Output of a DFT surrogate for possibly hypothetical materials

With ML-r2SCAN+rVV10 and r2SCAN, we obtain for MoO$_2$I$_2$ (space group Pmc2$_1$, orthorhombic) a strongest infrared line's intensity of 3280 km/mol. Calculations on Sr$_3$Ir$_3$Ga$_4$ (space group R3m, rhombohedral) with ML-DFT-r2SCAN yield an elastic constant (C12) of 59 GPa. Calculations on Sr$_3$Rh$_2$Pd$_2$As$_4$ (space group P$\bar{3}$m1, trigonal) with ML-DFT-r2SCAN yield a reflectance (dip in reflectance) of 38.9 %. Calculations on a neutral missing oxygen atom in Ba$_2$Mg$_5$InO$_4$ (space group R$\bar{3}$m, rhombohedral) with ML-DFT-PBEsol yield a change of the net moment by a vacancy of 0.002 μB.